Surrogate-model predictions

According to ML-predicted HSE06, interstitial vanadium next to interstitial potassium in zinc-blende silicon carbide has a binding energy E$_{b}$ for ($\mathrm{K_{i}}$–$\mathrm{vanadium_{i}}$)[1+] from $\mathrm{K_{i}}$[1+] + $\mathrm{vanadium_{i}}$[0] (> 0 is attractive) of 0.52 eV.
At the ML-predicted HSE06 level, interstitial C next to interstitial Mn in diamond cubic Si (Fd-3m) shows a binding energy E$_{b}$ for ($\mathrm{C_{i}}$–$\mathrm{Mn_{i}}$)[0] from $\mathrm{C_{i}}$[0] + $\mathrm{Mn_{i}}$[0] (> 0 is attractive) of 2.25 eV.
At the ML-estimated HSE06 level, the nitrogen-calcium pair ($\mathrm{N_{i}}$–$\mathrm{Ca_{Al}}$) in aluminum nitride shows a binding energy E$_{b}$ for ($\mathrm{Ca_{Al}}$–$\mathrm{N_{i}}$)[1+] from $\mathrm{Ca_{Al}}$[0] + $\mathrm{N_{i}}$[1+] (> 0 is attractive) of 1.24 eV.
At the ML-HSE06 level, Cl on S's site next to interstitial Mo in 2H-MoS2 (P63/mmc) shows a binding energy E$_{b}$ for ($\mathrm{Cl_{S}}$–$\mathrm{Mo_{i}}$)[0] from $\mathrm{Cl_{S}}$[0] + $\mathrm{Mo_{i}}$[0] (> 0 is attractive) of 0.66 eV.
According to estimated HSE06, the iron-chromium pair ($\mathrm{Fe_{i}}$–$\mathrm{Cr_{i}}$) in m-zirconium dioxide (remark: shallow levels aren't counted) has a charge-state transition level (2+/3+) referenced to the VBM of 2.43 eV.
At the ML-predicted HSE06 level, the sodium-magnesium pair ($\mathrm{Na_{i}}$–$\mathrm{Mg_{In}}$) in bixbyite indium(III) oxide shows a binding energy E$_{b}$ for Fermi energy at mid-gap (> 0 is attractive) of 0.65 eV.
According to estimated HSE06, the tungsten-tungsten pair (WHf–WHf) in ferroelectric orthorhombic hafnia (remark: shallow levels aren't counted) has a charge-state transition level (1-/0) referenced to the VBM of 4.73 eV.
According to ML-estimated HSE06, the iron-carbon pair (FeGa–CO) in β-gallium(III) oxide (remark: shallow levels aren't counted) has a charge-state transition level (0/3+) referenced to the VBM of 2.5 eV.
At the ML-estimated HSE06 level, the sodium-magnesium pair ($\mathrm{Na_{i}}$–$\mathrm{Mg_{Ga}}$) in gallium nitride shows a binding energy E$_{b}$ for ($\mathrm{Mg_{Ga}}$–$\mathrm{Na_{i}}$)[0] from $\mathrm{Mg_{Ga}}$[1-] + $\mathrm{Na_{i}}$[1+] (> 0 is attractive) of 0.61 eV.
According to estimated HSE06, Cl on C's site next to Ga on C's site in C (Fd-3m) has a binding energy E$_{b}$ for neutral pair from neutral constituents (> 0 is attractive) of 5.21 eV.
According to ML-predicted HSE06, the magnesium-hafnium pair (MgSn–HfSn) in alpha-tin monoxide has a binding energy E$_{b}$ for ($\mathrm{Hf_{Sn}}$–$\mathrm{Mg_{Sn}}$)[2-] from $\mathrm{Hf_{Sn}}$[0] + $\mathrm{Mg_{Sn}}$[2-] (> 0 is attractive) of 0.04 eV.
According to surrogate HSE06, the chromium-potassium pair ($\mathrm{Cr_{i}}$–$\mathrm{K_{Mg}}$) in magnesium oxide has a binding energy E$_{b}$ for neutral pair from neutral constituents (> 0 is attractive) of 4.96 eV.